# A fitted model's guesses for real and hypothetical materials (not calculations)

Calculations on Nb2YCu2 (space group P4/mbm) with ML-r²SCAN yield a shear modulus of 45 GPa.